Estimates, from a fitted model

Columns: ML-estimated Debye temperature [K]; ML-estimated elastic modulus [gigapascals]; ML-estimated thermal conductivity [W/(m K)]
TaFeCu2O6 [R3c] is 421 181 3.58
Ti3AlGe2 is 490 202 9.0
tetragonal TaPb₂ [#140] is 150 80 5.9
Be₃Al₁.₅Fe₀.₅Ti₆O₁₈ is 685 216 4.70
Zr2Ni0.85Fe0.15 is 225 72 6.1
LaHfSb is 206 91 7.5
tetragonal ordered CdSi₀.₅Ge₀.₅P₂ [#82] is 350 101 8.7
Pr₀.₉₈Sc₀.₄₈₆In₀.₃₂₄Te₁.₂₁ is 205 75 7.7